BiScSe3 (Pnma, orthorhombic) was studied in ML-HSE06 hybrid DFT, where its predicted band gap equals 1.8 eV.